{"compound": "Y2LaGaS6", "space_group": "P21/m", "method": "ML-r2SCAN+rVV10 shifted to the HSE06 gap", "refractive index in the long-wavelength limit": 2.4}
{"compound": "RhCeCs2S4", "space_group": "P-3m1", "method": "ML-r2SCAN+rVV10 shifted to the HSE06 gap", "refractive index in the long-wavelength limit": 2.6}